amorphous Y0.54Hf0.4Sr0.06O1.67 was studied in ML-r²SCAN+rVV10 (remark: a learned potential made the glass), where its per-atom formation energy equals -3.77 eV atom⁻¹.